Surrogate-model predictions

At the ML-predicted r²SCAN level, Fe$_\text{i}$ diffusion in α-quartz SiO$_{2}$ (net charge 0) shows a migration barrier of 0.34 eV.
According to estimated HSE, Ti$_\text{i}$ diffusion in InP (net charge 0) has a migration barrier of 1.23 eV.
According to ML-r²SCAN, the Cu–vacancy pair moving on the Au sublattice in Au has a migration barrier of 0.6 eV.
According to ML-estimated r²SCAN, Cr$_\text{i}$ diffusion in rhombohedral LaAlO$_{3}$ (net charge +6) has a migration barrier of 2.99 eV.
At the ML-predicted r²SCAN level, Te migration by the vacancy mechanism in ZrO2 [P42/nmc] (tetragonal, on O's site, paired with a vacancy of O, charge 0) shows a migration barrier of 3.15 eV.
At the ML-HSE level, Sb$_\text{i}$ diffusion in Si (net charge 0) shows a migration barrier of 0.79 eV.
At the ML-r²SCAN level, the Re–vacancy pair moving on the Cd sublattice in CdTe (triply negative) shows a migration barrier of 1.48 eV.
According to estimated r²SCAN, Zn$_\text{i}$ diffusion in cuprite Cu$_{2}$O (doubly positive) has a migration barrier of 0.32 eV.
According to ML-HSE, Be$_\text{i}$ diffusion in GaP (net charge 0) has a migration barrier of 0.87 eV.
At the surrogate r²SCAN level, Cu$_\text{i}$ diffusion in 4H-SiC (singly negative) shows a migration barrier of 1.5 eV.
At the ML-estimated r²SCAN level, the Se–vacancy pair moving on the C sublattice in diamond-cubic C (doubly positive) shows a migration barrier of 9.47 eV.
At the surrogate r²SCAN level, Sb$_\text{i}$ diffusion in zircon-type HfSiO$_{4}$ (net charge +5) shows a migration barrier of 2.13 eV.
According to estimated HSE, the B–vacancy pair moving on the Sc sublattice in bixbyite Sc$_{2}$O$_{3}$ (triply negative) has a migration barrier of 2.09 eV.
At the ML-predicted r²SCAN level, the Te–vacancy pair moving on the N sublattice in β-Si$_{3}$N$_{4}$ (doubly positive) shows a migration barrier of 5.08 eV.
At the ML-r²SCAN level, the Y–vacancy pair moving on the Sn sublattice in rutile SnO$_{2}$ (net charge -5) shows a migration barrier of 2.78 eV.
According to ML-estimated r²SCAN, Si$_\text{i}$ diffusion in zinc-blende BAs (net charge +4) has a migration barrier of 2.51 eV.